Surrogate-model predictions

Q: What does surrogate HSE06 give for a Li–Nb defect pair (Li_Al–Nb_Al) in corundum (alumina) (remark: shallow levels aren't counted)?
A: The transition level above valence band (-2/-3) is 7.93 eV.

Task: estimate the surrogate HSE06 result for a H–Mn defect pair (H_i–Mn_i) in wurtzite aluminum nitride (space group P63mc, no. 186) (remark: shallow levels aren't counted).
Answer: transition level above valence band (+1/0) 3.06 eV

Task: estimate the ML-HSE06 result for Zn on C's site next to interstitial N in C (space group Fd-3m) (remark: shallow levels aren't counted).
Answer: transition level above valence band (0/-1) 2.19 eV

Task: estimate the estimated HSE06 result for a Li–Mg defect pair (Li_B–Mg_B) in cubic boron nitride (remark: shallow levels aren't counted).
Answer: transition level above valence band (0/-1) 1.24 eV

Q: What does ML-HSE06 give for Cl on O's site next to P on Ti's site in rutile TiO2 (space group P42/mnm) (remark: shallow levels aren't counted)?
A: The transition level above valence band (+2/0) is 3.05 eV.

Task: estimate the ML-HSE06 result for a Ge–N defect pair (Ge_Mo–N_i) in 2H-molybdenum disulfide (remark: shallow levels aren't counted).
Answer: transition level above valence band (0/-1) 0.38 eV

Q: What does ML-HSE06 give for a Te–W defect pair (Te_O–W_Hf) in monoclinic hafnium oxide (remark: shallow levels aren't counted)?
A: The transition level above valence band (+1/0) is 3.4 eV.

Q: What does ML-HSE06 give for a Se–Cr defect pair (Se_Si–Cr_i) in diamond cubic silicon (space group Fd-3m, no. 227) (remark: shallow levels aren't counted)?
A: The transition level above valence band (+2/+1) is 0.23 eV.

Q: What does ML-predicted HSE06 give for a C–Cr defect pair (C_O–Cr_i) in beta-gallium oxide (space group C2/m, no. 12) (remark: shallow levels aren't counted)?
A: The transition level above valence band (+4/+2) is 1.68 eV.

Task: estimate the ML-estimated HSE06 result for a Sr–vacancy defect pair (Sr_C–Va_C) in 4H-silicon carbide (remark: shallow levels aren't counted).
Answer: transition level above valence band (-1/-2) 2.65 eV

Q: What does surrogate HSE06 give for Fe on Sn's site next to Na on Sn's site in rutile SnO2 (space group P42/mnm) (remark: shallow levels aren't counted)?
A: The transition level above valence band (+2/+1) is 0.05 eV.

Task: estimate the ML-estimated HSE06 result for a Li–N defect pair (Li_Zn–N_Te) in cubic zinc telluride (remark: shallow levels aren't counted).
Answer: transition level above valence band (-1/-2) 0.04 eV

Q: What does surrogate HSE06 give for a Mg–Mn defect pair (Mg_Ga–Mn_i) in IGZO (InGaZnO4) (space group P2/m, no. 10) (ordered alloy structure) (remark: shallow levels aren't counted)?
A: The transition level above valence band (+1/0) is 2.63 eV.

Q: What does surrogate HSE06 give for a B–Ge defect pair (B_La–Ge_La) in hexagonal lanthanum oxide (space group P-3m1, no. 164) (remark: shallow levels aren't counted)?
A: The transition level above valence band (+4/+3) is 0.17 eV.

Task: estimate the surrogate HSE06 result for Ga on As's site next to Li on Ga's site in zinc-blende GaAs (space group F-43m) (remark: shallow levels aren't counted).
Answer: transition level above valence band (+1/0) 0.28 eV

Q: What does surrogate HSE06 give for Nb on Zn's site next to Zn on S's site in zinc-blende ZnS (space group F-43m) (remark: shallow levels aren't counted)?
A: The transition level above valence band (0/-1) is 2.54 eV.

Q: What does surrogate HSE06 give for a Re–vacancy defect pair (Re_Ga–Va_Ga) in wurtzite gallium nitride (space group P63mc, no. 186) (remark: shallow levels aren't counted)?
A: The transition level above valence band (+1/0) is 1.22 eV.

Task: estimate the surrogate HSE06 result for C on O's site next to interstitial Co in bixbyite In2O3 (space group Ia-3) (remark: shallow levels aren't counted).
Answer: transition level above valence band (+5/+3) 1.56 eV

Task: estimate the estimated HSE06 result for an O–Ta defect pair (O_Y–Ta_Y) in cubic yttrium oxide (space group Ia-3, no. 206) (remark: shallow levels aren't counted).
Answer: transition level above valence band (-3/-4) 5.39 eV

Q: What does estimated HSE06 give for a Ca–Ga defect pair (Ca_Si–Ga_O) in sinoite (disilicon dinitride oxide) (remark: shallow levels aren't counted)?
A: The transition level above valence band (+2/+1) is 1.51 eV.

Q: What does ML-predicted HSE06 give for Ba on Zr's site next to Fe on Zr's site in HfZrO4 (space group Pc) (an ordered alloy) (remark: shallow levels aren't counted)?
A: The transition level above valence band (+2/+1) is 0.49 eV.

Task: estimate the surrogate HSE06 result for a Re–Zr defect pair (Re_Si–Zr_Si) in α-quartz silica (space group P3221, no. 154) (remark: shallow levels aren't counted).
Answer: transition level above valence band (+3/+2) 0.81 eV

Task: estimate the ML-estimated HSE06 result for a C–Co defect pair (C_O–Co_i) in monoclinic zirconia (space group P21/c, no. 14) (remark: shallow levels aren't counted).
Answer: transition level above valence band (+1/0) 2.77 eV

Task: estimate the ML-estimated HSE06 result for an Ag–O defect pair (Ag_Cd–O_Te) in zinc-blende cadmium telluride (space group F-43m, no. 216) (remark: shallow levels aren't counted).
Answer: transition level above valence band (0/-1) 0.15 eV